Rough figures, taken from calculations and perturbed at random

* monoclinic ZrO2, Ga–Hf defect pair (Ga_{Zr}–Hf_{Zr}): approximate HSE06 ε(0/−) − E_v 0.54 eV
* GeO2 (space group P4_2/mnm, tetragonal), Sb hopping between interstitial positions, rutile, +3 charge state: approximate r2SCAN migration barrier for 3D percolation 2.69 eV
* alpha-Al2O3 (space group R-3c), Hf on Al's site next to La on Al's site: approximate HSE06 pair binding energy for Hf_{Al}^{+} + La_{Al}^{0} → (Hf_{Al}–La_{Al})^{+} (energy cost of separating the pair) 0.41 eV
* alpha-GaN, Fe–In defect pair (Fe_{Ga}–In_{Ga}): approximate HSE06 ε(0/−) − E_v 2.78 eV
* monoclinic HfO2 (space group P2_1/c, monoclinic), La–Ta defect pair (La_{Hf}–Ta_{Hf}): approximate HSE06 ε(−/2−) − E_v 5.7 eV
* wurtzite ZnO, vacancy–H defect pair (Vac_{Zn}–H_{i}): approximate HSE06 pair binding energy for Vac_{Zn}^{-} + H_{i}^{+} → (Vac_{Zn}–H_{i})^{0} (energy cost of separating the pair) 2.22 eV
* c-Si, Ge–Co defect pair (Ge_{Si}–Co_{i}): approximate HSE06 pair binding energy for E_F at the CBM (energy cost of separating the pair) -0.01 eV
* ZnS (space group F-43m, cubic), Vac_{Zn}-mediated Li_{Zn} diffusion, zinc-blende, -3 charge state: approximate r2SCAN (remark: The guest and the vacancy have formal charges of one sign, so they may repel, and be kept together only by the definition) migration barrier for 3D percolation 1.11 eV